Approximate values: calculated results with some random noise added.

For a system consisting of In for Si in plane 4 (site 1, with 2 Ge and 2 Si as neighbours) at a contact of amorphous Ti0.50(Si,Ge)0.50 on Si0.5Ge0.5, sample 17, the approximate r2SCAN (VASP, relaxed, k points: 6, spin orbit: False) segregation energy relative to the bulk is about -0.54 eV.
For the migration barrier for 3D percolation of Agᵢ diffusion in zinc-blende ZnTe (F-43m, charge state +1), approximate DFT-r2SCAN yields 0.11 eV.
The approximate HSE06 with spin–orbit coupling prediction for the change in n-type Schottky barrier height of Se-doped a-Mo₀.₃₃Si₀.₆₇/Si contact sample 1 (dopant on Si site 1, layer 1, coordination: 1 Mo + 4 Si) is 0.3 eV.
The table lists the approximate DFT-HSE06 migration energy in the (0 0 1) plane for Snᵢ diffusion in 4H-silicon carbide (P6₃mc, charge state +2) as 3.5 eV.
Question: For monolayer SnSe₂ stacked on monolayer GaTe (remark: this method failed a lab check: barrier for holes), what is the ΔEv (GaTe relative to SnSe₂) in approximate r2SCAN+rVV10 with HSE06 band edges? Answer: 1.2 eV.
At the approximate r2SCAN with HSE06 band edges level, the EF − Ev at the interface for the CdS(10-10)–Eu interface (remark: this method failed a lab check: a barrier's change between two contacts on one III–V crystal; this method failed a lab check: a barrier's change between two nitrides or other such compounds on Si or Ge) is 2.28 eV.
Using approximate r2SCAN+rVV10 with HSE06 band edges, we find that the ΔEc (InGaAs₂ relative to ScVO₄) for P-4m2 InGaAs2(112) [zincblende (110)] on I41/amd ScVO4(101) is about 0.13 eV.
[approximate DFT-HSE06] The metastable (0/−) CTL above the VBM for the (Ta_Hf + Ca_Hf) complex in baddeleyite-type hafnium oxide is 0.85 eV.
Note on the (Hᵢ + Al_Ge) complex in germanium-I: binding energy Eb for neutral pair from neutral constituents (positive = bound) with approximate DFT-HSE06 is about 1.10 eV.
Using approximate r2SCAN with hybrid band edges, we find that the ΔEv (GaN relative to La₀.₇Si₀.₃O₁.₂N₀.₃) for La₀.₇Si₀.₃O₁.₂N₀.₃ on GaN (remark: a learned potential made the glass) is about -0.28 eV.
The ΔEc (Sr₂ZnN₂ relative to CdSe) obtained with approximate r2SCAN+rVV10 with HSE06 band edges for tetragonal Sr₂ZnN₂(110) on a hexagonal CdSe(11-20) substrate is about 0.53 eV.
Turning to Mg migration by the vacancy mechanism in Ta (Im-3m, bcc, on Ta's site, paired with a vacancy of Ta), the approximate DFT-r2SCAN highest saddle-point energy for solute jumps amounts to 1.04 eV.
Evaluating the work per unit area to separate the interface into two free surfaces for R-3m HgIn(01-12) on Fm-3m Ni(100) with approximate r2SCAN+rVV10 gives 2.40 J m-2.
Method: approximate r2SCAN+rVV10 with HSE06 band edges; property: ΔEv (BaTe₃ relative to SiO₂); structure: P-421m BaTe3(001) on I-42d SiO2(110); value: about 3.38 eV.
Note on B for Si in plane 1 (site 1, with 2 Pt and 2 Si as neighbours) at a contact of amorphous Pt0.50Si0.50 on Si, sample 2: change in n-type Schottky barrier height with approximate HSE06 with spin–orbit coupling is 0.03 eV.
Note that the approximate DFT-r2SCAN site-energy difference ΔE (In₀.₅Ga₀.₅As interior − InP interior) for Ga- or In-site Be at the In₀.₅Ga₀.₅As-on-InP(001) interface (1.43 x 10^14 cm^-2) is about -0.2 eV.
With approximate DFT-HSE06, the relative solute energy in bulk Si₀.₅Ge₀.₅ (solute in bulk Ge taken as zero) for an interstitial Cu atom at the Si₀.₅Ge₀.₅-on-Ge(001) interface (1.55 x 10^14 cm^-2) (remark: another sort of site lies lower; the alloy is an ordered stand-in) is -0.40 eV.
